Output of a DFT surrogate for materials that may not exist (not simulated directly):

[ML-r2SCAN+rVV10] La4As3P in Cmmm: elastic constant (C66) = 34.5 GPa